{"formula": "triclinic Pr6TaSbO14", "sg": "P-1, No. 2", "xc": "ML-GW (G₀W₀@r²SCAN)", "remark": "4f levels left out", "predicted bandgap energy [eV]": 5.45}
{"formula": "rhombohedral ScAl3Ge4O12", "sg": "R3, No. 146", "xc": "ML-hybrid DFT (HSE06)", "predicted bandgap energy [eV]": 5.20}
{"formula": "trigonal OsC3O3H2", "sg": "P31, No. 144", "xc": "ML-GW (G₀W₀@r²SCAN)", "predicted bandgap energy [eV]": 5.64}
{"formula": "Re4Ge2Si5", "sg": "P-4c2", "xc": "ML-hybrid DFT (HSE06)", "predicted bandgap energy [eV]": 1.05}
{"formula": "triclinic CsPbFe2Sn8", "sg": "P-1, No. 2", "xc": "ML-hybrid DFT (HSE06)", "predicted bandgap energy [eV]": 0.00}
{"formula": "Mn6Fe4Se5S5", "sg": "Pmmn", "xc": "ML-hybrid DFT (HSE06)", "predicted bandgap energy [eV]": 1.53}
{"formula": "tetragonal potassium tetraperoxoniobate", "sg": "I-42m, No. 121", "xc": "ML-DD-r²SCANH with spin-orbit coupling", "predicted bandgap energy [eV]": 7.25}
{"formula": "tetragonal BaMg28Ni2ZnO32", "sg": "I4/mmm, No. 139", "xc": "ML-hybrid DFT (HSE06)", "predicted bandgap energy [eV]": 4.88}
{"formula": "orthorhombic BaAgAuSe2", "sg": "Cmme, No. 67", "xc": "ML-hybrid DFT (HSE06)", "predicted bandgap energy [eV]": 1.42}
{"formula": "trigonal K2VF6", "sg": "P-3m1, No. 164", "xc": "ML-GW (G₀W₀@r²SCAN)", "predicted bandgap energy [eV]": 3.95}
{"formula": "La2Y2Ge2O", "sg": "I4/mmm", "xc": "ML-hybrid DFT (HSE06)", "predicted bandgap energy [eV]": 0.00}
{"formula": "monoclinic yttrium pentaphosphide", "sg": "P21/m, No. 11", "xc": "ML-HSEsol", "predicted bandgap energy [eV]": 0.63}
{"formula": "monoclinic AgMg2GaSe4", "sg": "Cm, No. 8", "xc": "ML-hybrid DFT (HSE06)", "predicted bandgap energy [eV]": 1.01}
{"formula": "rhombohedral LaTmAs2", "sg": "R-3m, No. 166", "xc": "ML-hybrid DFT (HSE06)", "remark": "4f levels left out", "predicted bandgap energy [eV]": 0.00}
{"formula": "triclinic La7DyNb24O72", "sg": "P1, No. 1", "xc": "ML-hybrid DFT (HSE06)", "remark": "4f levels left out", "predicted bandgap energy [eV]": 3.88}
{"formula": "K2S2O7", "sg": "C2/c", "xc": "ML-hybrid DFT (HSE06)", "predicted bandgap energy [eV]": 7.47}
{"formula": "triclinic C14H10BrMnN2O3S", "sg": "P-1, No. 2", "xc": "ML-hybrid DFT (HSE06)", "predicted bandgap energy [eV]": 3.15}
{"formula": "monoclinic yttrium borate", "sg": "C2/c, No. 15", "xc": "ML-hybrid DFT (HSE06)", "predicted bandgap energy [eV]": 7.28}
{"formula": "orthorhombic SrSc2Te4", "sg": "Pnma, No. 62", "xc": "ML-hybrid DFT (HSE06)", "predicted bandgap energy [eV]": 1.07}
{"formula": "monoclinic AlTaMoO6", "sg": "P21/c, No. 14", "xc": "ML-hybrid DFT (HSE06)", "predicted bandgap energy [eV]": 1.66}
{"formula": "triclinic ordered RbSbMo0.5W0.5O6", "sg": "P1, No. 1", "xc": "ML-DD-RSH-CAM with spin-orbit coupling", "predicted bandgap energy [eV]": 5.25}
{"formula": "triclinic LiMn11Ge11O33(CO3)", "sg": "P1, No. 1", "xc": "ML-hybrid DFT (HSE06)", "predicted bandgap energy [eV]": 2.12}
{"formula": "triclinic C10H12O4N2", "sg": "P-1, No. 2", "xc": "ML-hybrid DFT (HSE06)", "predicted bandgap energy [eV]": 4.02}
{"formula": "trigonal InUSnBr6", "sg": "P312, No. 149", "xc": "ML-hybrid DFT (HSE06)", "predicted bandgap energy [eV]": 2.60}
{"formula": "RbCu2BO4", "sg": "I-42m", "xc": "ML-HSEsol", "predicted bandgap energy [eV]": 2.89}
{"formula": "monoclinic Ag2KRuF6", "sg": "C2/m, No. 12", "xc": "ML-hybrid DFT (HSE06)", "predicted bandgap energy [eV]": 2.45}
{"formula": "tetragonal LiAg2SbS4", "sg": "I-4, No. 82", "xc": "ML-hybrid DFT (HSE06)", "predicted bandgap energy [eV]": 1.83}
{"formula": "tetragonal ordered Cd0.5Mg0.5Se", "sg": "P41212, No. 92", "xc": "ML-hybrid DFT (HSE06)", "predicted bandgap energy [eV]": 2.58}
{"formula": "triclinic Nd4NiAl3O12", "sg": "P-1, No. 2", "xc": "ML-hybrid DFT (HSE06)", "remark": "4f levels left out", "predicted bandgap energy [eV]": 2.19}
{"formula": "C10H8CoN8O2", "sg": "P-1", "xc": "ML-hybrid DFT (HSE06)", "predicted bandgap energy [eV]": 3.36}
{"formula": "monoclinic K2Zn4W4SiO16F6", "sg": "C2/m, No. 12", "xc": "ML-HSEsol", "predicted bandgap energy [eV]": 4.87}
{"formula": "rhombohedral Ba3BeO4", "sg": "R-3c, No. 167", "xc": "ML-hybrid DFT (HSE06)", "predicted bandgap energy [eV]": 4.11}